Machine-learning estimates for known or invented materials (not simulated directly)

When Sr4LiZrGa7O17 (space group #74) is calculated with ML-r2SCAN with spin–orbit coupling, the linear-in-k valence-band spin-splitting parameter is 0.0000 eV Å.
When ZrOS (space group #129) is calculated with ML-r2SCAN with spin–orbit coupling, the linear-in-k valence-band spin-splitting parameter is 0.0000 eV Å.
When Tl(HF)2(PF6)F2 (space group #14) is calculated with ML-r2SCAN with spin–orbit coupling, the linear-in-k valence-band spin-splitting parameter is 0.0000 eV Å.
We ran ML-r2SCAN with spin–orbit coupling on Ca3C3Se (space group Cmmm) and found that its linear-in-k valence-band spin-splitting parameter is 0.0000 eV Å.
When Cs7RbPt4Se8 (space group #4) is calculated with ML-r2SCAN with spin–orbit coupling, the linear-in-k valence-band spin-splitting parameter is 0.1042 eV Å.
When NaNbO3 (space group Cmcm) is calculated with ML-r2SCAN with spin–orbit coupling, the linear-in-k valence-band spin-splitting parameter is 0.0000 eV Å.
When Sn2GeAs4 (space group #82) is calculated with ML-r2SCAN with spin–orbit coupling, the linear-in-k valence-band spin-splitting parameter is 0.2112 eV Å.
When K4Ge5O12 (space group #15) is calculated with ML-r2SCAN with spin–orbit coupling, the linear-in-k valence-band spin-splitting parameter is 0.0000 eV Å.
We ran ML-r2SCAN with spin–orbit coupling on Cd2Si2As3P (space group C2) and found that its linear-in-k valence-band spin-splitting parameter is 0.2931 eV Å.
We ran ML-r2SCAN with spin–orbit coupling on Cu3NbTe2O2 (space group P31c) and found that its linear-in-k valence-band spin-splitting parameter is 0.2260 eV Å.
When NbWO4 (space group #164) is calculated with ML-r2SCAN with spin–orbit coupling, the linear-in-k valence-band spin-splitting parameter is 0.0000 eV Å.
We ran ML-r2SCAN with spin–orbit coupling on KH2F3 (space group C2/c) and found that its linear-in-k valence-band spin-splitting parameter is 0.0000 eV Å.
We ran ML-r2SCAN with spin–orbit coupling on Rb2Pa2O5F2 (space group #10) and found that its linear-in-k valence-band spin-splitting parameter is 0.0000 eV Å.
We ran ML-r2SCAN with spin–orbit coupling on SrLa2Lu2O7 (space group #136) and found that its linear-in-k valence-band spin-splitting parameter is 0.0000 eV Å.
When RbF5 (space group #15) is calculated with ML-r2SCAN with spin–orbit coupling, the linear-in-k valence-band spin-splitting parameter is 0.0000 eV Å.
We ran ML-r2SCAN with spin–orbit coupling on Rb3AgTe2 (space group R-3c) and found that its linear-in-k valence-band spin-splitting parameter is 0.0000 eV Å.
We ran ML-r2SCAN with spin–orbit coupling on Sc(SO4)(OH) (space group #15) and found that its linear-in-k valence-band spin-splitting parameter is 0.0000 eV Å.
We ran ML-r2SCAN with spin–orbit coupling on NbC2H6SeF5 (space group #36) and found that its linear-in-k valence-band spin-splitting parameter is 0.0909 eV Å.
We ran ML-r2SCAN with spin–orbit coupling on Li10H6O2N2F6 (space group P-1) and found that its linear-in-k valence-band spin-splitting parameter is 0.0000 eV Å.
We ran ML-r2SCAN with spin–orbit coupling on RaV2O6 (space group #12) and found that its linear-in-k valence-band spin-splitting parameter is 0.0000 eV Å.
We ran ML-r2SCAN with spin–orbit coupling on C12H26F2Se2O2 (space group P-1) and found that its linear-in-k valence-band spin-splitting parameter is 0.0000 eV Å.
When Ca2InPaN4 (space group #10) is calculated with ML-r2SCAN with spin–orbit coupling, the linear-in-k valence-band spin-splitting parameter is 0.0000 eV Å.
We ran ML-r2SCAN with spin–orbit coupling on Y3Be6Ga3Po2Te13 (space group #1) and found that its linear-in-k valence-band spin-splitting parameter is 0.3103 eV Å.
When AuYTiSe3 (space group #1) is calculated with ML-r2SCAN with spin–orbit coupling, the linear-in-k valence-band spin-splitting parameter is 0.2194 eV Å.
We ran ML-r2SCAN with spin–orbit coupling on Cs2AuF (space group P63/mmc) and found that its linear-in-k valence-band spin-splitting parameter is 0.0000 eV Å.
When CsNa2PSe4 (space group P-421c) is calculated with ML-r2SCAN with spin–orbit coupling, the linear-in-k valence-band spin-splitting parameter is 0.1170 eV Å.
We ran ML-r2SCAN with spin–orbit coupling on C8H4BaO4 (space group #14) and found that its linear-in-k valence-band spin-splitting parameter is 0.0000 eV Å.
When Cs2RbAlI6 (space group C2) is calculated with ML-r2SCAN with spin–orbit coupling, the linear-in-k valence-band spin-splitting parameter is 0.1046 eV Å.
We ran ML-r2SCAN with spin–orbit coupling on Ga2SeS2 (space group I41md) and found that its linear-in-k valence-band spin-splitting parameter is 0.0867 eV Å.
When Cs2PtU3O12 (space group #166) is calculated with ML-r2SCAN with spin–orbit coupling, the linear-in-k valence-band spin-splitting parameter is 0.0000 eV Å.
We ran ML-r2SCAN with spin–orbit coupling on C12H8AgF6N6P (space group #2) and found that its linear-in-k valence-band spin-splitting parameter is 0.0000 eV Å.
We ran ML-r2SCAN with spin–orbit coupling on LiReTe4 (space group #2) and found that its linear-in-k valence-band spin-splitting parameter is 0.0000 eV Å.